compound	space group	system	method	result
SrCa3Te4	P6_3/mmc, hexagonal	at 300 K	ML-r2SCAN+rVV10	lattice part of the thermal conductivity along c 4.1 W/(m K)
Li2BaGeSe2S2	C2	at 300 K	ML-DFT-r2SCAN	thermal-conductivity-weighted median phonon lifetime 13.7 ps
Ni3Al2Sn2	R3m, rhombohedral	-	ML-DFT-r2SCAN	resistivity × MFP, worst axis 14.4 ×10⁻¹⁶ Ω m²
Ga6SnTe10	P4/mmm, tetragonal	-	ML-r2SCAN+rVV10 shifted to the HSE06 gap	real part of the complex refractive index at 589 nm 4.00
ScGeSe3(0001) surface	R-3, rhombohedral	from the bulk band edges	ML-DFT-HSE06	EA 4.76 eV
BaSr5S6	C2/m	-	ML-r2SCAN+rVV10	predicted slope of the minimum direct gap vs. ln(V/V_0) 1.89 eV
NiTiWO6	P-31c, trigonal	at 300 K	ML-r2SCAN+U	lattice part of the thermal conductivity along c 4.7 W/(m K)
HfTiFe2Si4	Pm	-	ML-DFT-r2SCAN	E_form (SOC) -0.49 eV per atom
Zr2Ru6B	Fm-3m, cubic	-	ML-DFT-r2SCAN	unscreened Drude plasma frequency ħω_p 5.20 eV
AgAlSSe	Cc	-	ML-DFT-r2SCAN	highest longitudinal piezoelectric constant e 0.32 C/m²
Hf2ZrNi2AuZn3	P-4m2, tetragonal	-	ML-DFT-r2SCAN	largest intraband plasma frequency 4.42 eV
ScZrCSb	P-3	-	ML-DFT-r2SCAN	ε_2 at 0.5 eV excluding the intraband (Drude) term 44.4